Crystal; Symmetry; Theory; Predicted band gap [eV]
Rb3(B12H12)I; R-3m; ML-HSE06; 5.75
MgSnAsP; I212121; ML-HSE06; 1.73